Approximate values from a learned model for materials that may not exist (not calculations)

With ML-r²SCAN, we obtain for a-Ta52Sn32B8Mo8 (remark: a learned potential made the glass) a ΔE_form of 0.15 eV atom⁻¹.

Calculations on zinc gallate (100) (Fd-3m) covered by thallium(10-11) (P6_3/mmc) with ML-r2SCAN+rVV10 with HSE06 band edges (remark: this method failed a lab check) yield an n-SBH of 0.59 eV.

With ML-r2SCAN and r2SCAN+rVV10, we obtain for Ba2MgP2 [Cmc21] an ε_s of 15.5.

Calculations on a (103)-oriented surface of tetragonal Hf2NbIr [P4/mmm] with ML-r²SCAN yield a vacuum work function of 3.95 eV.

With ML-RPBE, we obtain for a (110)-oriented surface of tetragonal Mg3ZnO4 [I4/mmm] an O adsorption energy (RPBE) of 3.01 eV.

Calculations on a (110)-oriented surface of half-Heusler DyNiSb (from the bulk band edges) with ML-r²SCAN (remark: 4f levels left out) yield an ionization potential of 3.71 eV.

With ML-r²SCAN, we obtain for rhombohedral Rb3PO3Te [R3c] a predicted band-gap energy of 3.53 eV.

Calculations on orthorhombic CoIr2 [Pnma] with ML-r²SCAN yield a bulk modulus B_0 of 303 GPa.